# Properties predicted by machine learning for possibly hypothetical materials

ML-DFT (PBEsol) run on zinc orthosilicate (Zn2SiO4) (R-3, rhombohedral), (21-31) surface plane finished: surface energy = 1.04 J/m2
ML-DFT (PBEsol) run on Mg3Hg3Se4S2 (Pbcn, orthorhombic) finished: bulk modulus = 41.6 GPa
ML-DFT (r2SCAN) run on CdZn4S5 (cadmium zinc sulfide) (P63mc, hexagonal), (20-23) surface plane finished: ionization energy = 6.24 eV
ML-r2SCAN+rVV10 run on NdYbS3 (neodymium ytterbium sulfide) (Cmcm, orthorhombic), (110) surface plane finished: surface energy = 0.89 J/m2
ML-r2SCAN+rVV10 run on Ni3Pt2 (Cmmm) finished: mean linear thermal expansion at 300 K = 10.9 ppm/K
ML-r2SCAN+U run on Eu3O5F (P-1, triclinic) finished: shear modulus = 47.5 GPa
ML-DFT (r2SCAN) run on Zr2Si deposited on BAs(001) finished: interface energy = 0.63 J/m²
ML-HSE06, on the structure from r2SCAN+rVV10 run on CaY2SnO6 (calcium yttrium tin oxide) (R3, rhombohedral) finished: electronic permittivity in HSE06 = 3.60
ML-r2SCAN with HSE06 band edges run on KGdSiS4 (P21, monoclinic), point defect K_{S} (remark: further charges may be stable) finished: transition level above valence band (+1/0) = 2.80 eV
ML-r2SCAN+rVV10 with HSE06 band edges run on tin tetrafluoride (SnF4) (I4/mmm, tetragonal), point defect H_{i}, at the chemical potential limit most favorable to the defect (remark: further charges may be stable) finished: formation energy with Fermi level in mid gap = -0.44 eV
ML-DFT (r2SCAN) run on a-SiO2/radium oxide/a-HfO2 heterostructure (remark: a learned potential made the glass; this method failed a lab check; the HfO2 is largely crystalline) finished: threshold shift = -1.120 V
ML-DFT (r2SCAN) run on fcc elemental tin, B as a dilute alloying solute finished: heat of solution from its element = 2.37 eV
ML-r2SCAN+rVV10 run on C12H13CsO9 (P-1, triclinic) finished: bulk modulus = 18.2 GPa
ML-DFT (PBEsol) run on Sc2OZr (I41/amd) finished: shear modulus = 58 GPa
ML-hybrid DFT (HSE06) run on BiAl72O72N23 (P3m1, trigonal) finished: electronic permittivity = 3.29
ML-HSE06+SOC run on junction between In0.3125Ga0.6875As0.875P0.125 and InxGa1−xP (x = 0.8125) on InP(001) (remark: this method failed a lab check) finished: electron barrier from the first layer into the second = 0.26 eV